Estimates, from a fitted model

For each compound: ML-estimated band gap [eV]; ML-estimated formation enthalpy [eV per atom]; ML-estimated Debye temperature [K]; ML-estimated room-temperature thermal conductivity [W/(m K)]; ML-estimated hardness [GPa]
SrS5Ag8: 1.0 -0.45 184 0.300 0.68
NaInW2O6: 1.1 -2.03 400 4.46 10
Sc0.68VBi0.32O4: 2.5 -2.69 395 2.30 6.3
DyEr3S6: 2.2 -2.33 278 1.56 3.6
TlPPbO4: 3.7 -1.89 208 1.18 2.1
Hf3Cs4S14 (hafnium cesium sulfide): 2.6 -1.32 176 1.11 1.6
NaSrTe3As3: 1.0 -0.65 177 0.80 1.6
Ca0.05Ag2Pd0.95O2 (calcium silver palladium oxide): 0.35 -0.40 196 1.84 2.1
Ba6Al2Ge3S15: 3.1 -1.65 253 1.01 3.2
Pr2.85Nd0.15WO6Cl3 [P63/m]: 3.5 -3.09 333 1.39 4.5
Bi(ClO3)3: 4.6 -0.25 223 1.09 1.4
K2SnI1.66Br4.34: 2.0 -1.25 124 0.494 0.61
VClS: 1.4 -1.35 267 4.98 2.9
Rb0.04Na0.96H (rubidium sodium hydride): 5.3 -0.29 458 4.85 0.79
K2PdSe13Ag2As: 1.4 -0.33 168 0.70 1.2
In0.95Hg0.05Sb0.9Te0.1: 0.29 -0.16 191 2.24 2.3
KPd2Br5 (potassium palladium bromide): 1.7 -0.85 131 1.04 1.0
Al0.03Ga0.97As (aluminum gallium arsenide): 1.5 -0.42 343 18.9 6.6
BiTe2H12C5Cl3: 2.1 -0.11 178 1.49 1.2
Mn4Sb2Br3: 1.8 -0.65 175 1.48 1.6
CaFe2SnMoO7: 1.3 -2.08 456 2.64 6.7
Sb1.99Ni0.01S3: 1.7 -0.28 214 1.21 0.9
Tl2Ni3Se4 (thallium nickel selenide): 0.62 -0.34 167 3.67 1.5
Rb6Na4Pd5Cl20: 1.8 -1.62 182 1.09 0.9